{"formula": "Hf2MoPt", "sg": "Fm-3m", "xc": "ML-r2SCAN meta-GGA", "K_0 [GPa]": 194}
{"formula": "Y3Be4AsSe8", "sg": "P-6c2", "xc": "ML-r²SCAN+rVV10", "remark": "without LO-TO splitting", "highest phonon wavenumber at q = 0 (without LO–TO splitting) [cm^-1]": 607}
{"formula": "copper barium oxide CuBa2O3", "sg": "C2/m", "case": "(201) facet, from the bulk band edges", "xc": "ML-r2SCAN meta-GGA", "E_vac − E_VBM [eV]": 2.7}
{"formula": "crystalline Ni3Ti–a-Al2O3 interface, with 2 interfacial O atoms per nm²", "xc": "ML-r2SCAN meta-GGA", "remark": "a learned potential made the glass", "work per unit area to separate the interface without relaxation [J/m^2]": 3.1}
{"formula": "K3Be4ZnPo2H21Os3(001) surface", "sg": "P-1", "case": "from the bulk band edges", "xc": "ML-r2SCAN meta-GGA", "E_vac − E_VBM [eV]": 4.5}
{"formula": "protactinium manganese nickel boride Pa7Mn7NiB17", "sg": "P-3m1", "xc": "ML-r²SCAN+rVV10", "predicted bandgap energy [eV]": 0.0}
{"formula": "Al-Pd compound Al2Pd3", "sg": "Cmcm", "xc": "ML-r2SCAN meta-GGA", "average linear thermal expansion coefficient at 300 K [ppm/°C]": 13}
{"formula": "rhombohedral RbTmO2(0001)/cubic Cs2SnCl6(111) stack", "xc": "ML-r²SCAN+rVV10 with HSE06 band edges", "remark": "4f levels left out", "VBO (RbTmO2 − Cs2SnCl6) [eV]": 2.8}
{"formula": "potassium telluride K2Te", "sg": "I41/amd", "case": "(112) facet, from the bulk band edges", "xc": "ML-r2SCAN meta-GGA", "E_vac − E_VBM [eV]": 3.7}
{"formula": "ordered RbBr0.2Cl0.8", "sg": "C2/m", "xc": "ML-r²SCAN+rVV10", "hole effective mass m_h* [m0]": 4}
{"formula": "Si(001) covered by PtTe, with segregated F", "xc": "ML-r2SCAN meta-GGA", "specific interfacial energy [J/m^2]": -0.6}
{"formula": "zircon-type HfSiO4(100)/cubic PbS(111) stack", "xc": "ML-r²SCAN+rVV10 with HSE06 band edges", "VBO (HfSiO4 − PbS) [eV]": -4.9}